Estimates, from a fitted model

For each compound: ML-estimated band-gap energy [electronvolts]; ML-estimated compression modulus [GPa]
NdAl2BiO6 (Pnma, #62) = 3.80 170
Mg2Si0.99Ta0.01O4 = 8.11 140
Ba2CaGe2O7 = 5.16 80
Mn5Zn2S2O16 = 2.70 79
Pb0.1C1.9H5O2N = 4.22 17
GdTlTe2 = 1.02 32
KNbCu2Se0.04S3.96 = 2.37 26
AgBTe2 = 2.11 55
Ga2LiTlSe4 = 2.16 33
Cs2MnGe2Se6 (I4/mcm, #140) = 1.93 18
BrCrPbS2 = 1.13 41
Ba3MgTaAsO9 = 4.31 120
BaNdCrO4 = 2.82 130
Cd0.85Mn0.15Cl2 = 4.97 26
Ba3GdInSe0.8S5.2 = 2.83 51
Rb3Na4B7O14 = 5.63 40